Approximate values from a learned model for known or invented materials:

B2 PrMg (100)/trigonal La2O3 (01-11) interface / ML-r2SCAN+rVV10 with HSE06 band edges (remark: this method failed a lab check; 4f levels left out) / n-type Schottky barrier height 0.9 eV